Estimates for ideal, clean interfaces

{"formula": "Pbam Y4C5(010) on P-62m Pd2Si(10-10)", "xc": "estimated r2SCAN+rVV10", "interfacial work of separation [J/m2]": 3.3}
{"formula": "CuAl(112̄)/BaHCl(101) junction", "xc": "estimated r2SCAN+rVV10", "remark": "this method failed a lab check: work of separation", "interfacial work of separation [J/m2]": 0.7}
{"formula": "Pt₃Te₄(0001)/Ca₂Sn(001) junction", "xc": "estimated r2SCAN+rVV10", "remark": "this method failed a lab check: work of separation", "interfacial work of separation [J/m2]": 0.9}
{"formula": "V₃Sb(111)/Ni₂In₃(0001) junction", "xc": "estimated r2SCAN+rVV10", "interfacial work of separation [J/m2]": 2.8}
{"formula": "Au(001) deposited on ZrSi(111) (FeB type)", "xc": "estimated r2SCAN+rVV10", "remark": "this method has passed no lab check, and failed one on pairs that react", "interfacial work of separation [J/m2]": 2.8}
{"formula": "P4/mmm CoPt(100) on P-62m CaAgP(10-10)", "xc": "estimated r2SCAN+rVV10", "remark": "this method failed a lab check: work of separation", "interfacial work of separation [J/m2]": 3.1}
{"formula": "Cu₂ZnGeSe₄(001)/ilmenite-type CaSnO₃(101̄4) junction", "xc": "estimated r2SCAN+rVV10", "interfacial work of separation [J/m2]": 0.6}
{"formula": "P4/mmm Ba2Nb5O9(001) on Pmmn RuB2(110)", "xc": "estimated r2SCAN+rVV10", "interfacial work of separation [J/m2]": 1.6}
{"formula": "Be(0001) deposited on TiSi-ended Ti₅Si₃(0001) (Mn5Si3 type)", "xc": "estimated r2SCAN+rVV10", "remark": "this method has passed no lab check, and failed one on pairs that react", "interfacial work of separation [J/m2]": 3}
{"formula": "LaNi₂(100)/FeNi(001) junction", "xc": "estimated r2SCAN+rVV10", "interfacial work of separation [J/m2]": 3.6}
{"formula": "SrRuO₃(100)/CuAlSe₂(110) junction", "xc": "estimated r2SCAN+rVV10", "remark": "this method failed a lab check: work of separation", "interfacial work of separation [J/m2]": 1.8}
{"formula": "P-6m2 NbN(10-12) on Fm-3m Co2FeAl(100)", "xc": "estimated r2SCAN+rVV10", "interfacial work of separation [J/m2]": 4.7}
{"formula": "Gd₃BiO₃(001)/ThO₂(111) junction", "xc": "estimated r2SCAN+rVV10", "interfacial work of separation [J/m2]": 0.9}
{"formula": "VP(101̄0)/Mo₃Al₂C(100) junction", "xc": "estimated r2SCAN+rVV10", "interfacial work of separation [J/m2]": 3.4}
{"formula": "MgPd(110)/HgCdTe₂(001) [zincblende (100)] junction", "xc": "estimated r2SCAN+rVV10", "remark": "this method failed a lab check: work of separation", "interfacial work of separation [J/m2]": 1.2}
{"formula": "Ta₅B₆(010)/PdCu₃(100) junction", "xc": "estimated r2SCAN+rVV10", "interfacial work of separation [J/m2]": 5.1}